Neural-network predictions for materials that may not exist (not simulated directly)

When the (11-21) surface of Zr3NbZn2 (P-3m1) is calculated with ML-DFT-PBEsol, the surface energy γ is 2.02 J/m2.

We ran ML-DFT-r2SCAN on F-terminated diamond(110) with a V2C overlayer and found that its interface energy per unit area is -2.22 J/m2.

When the ordered Mg0.5Cd0.5Po (11-20) surface (#160) is calculated with ML-DFT-r2SCAN, the VBM depth below vacuum is 5.34 eV.

When cubic HfB12(100) on a cubic YPt3(111) substrate is calculated with ML-r2SCAN+rVV10 (remark: this method failed a lab check), the W_sep is 3.81 J/m2.

When Mg5P4Sr (#164) is calculated with ML-DFT-r2SCAN, the G is 34.8 GPa.

When amorphous Sc0.62Hf0.38O1.69 is calculated with ML-r2SCAN+rVV10 (remark: a learned potential made the glass), the formation energy per atom (E_form) is -3.77 eV per atom.

We ran ML-r2SCAN+rVV10 on the strontium orthotellurate (10-2) surface (#14) and found that its VBM depth below vacuum is 4.11 eV.

We ran ML-r2SCAN with HSE06's shift on amorphous Hf53Al26Zr21 oxynitride with 38% N (remark: a learned potential made the glass; this method failed a lab check) and found that its estimated Tauc band gap is 3.52 eV.